Values estimated by a neural network for real and hypothetical materials (not simulated directly)

Calculations on Cr$_3$Bi$_4$RhW$_4$S$_{24}$ (Pnnm) with ML-r2SCAN+U yield a predicted electronic band gap of 0.58 eV.